ML-r2SCAN+rVV10 with HSE06 band edges predicts that Pb2ZrTiO6(110) [I4mm] [perovskite (100)] on InGaAs2(001) [P-4m2] [zincblende (100)] has a valence offset (film less substrate) of -1.80 eV.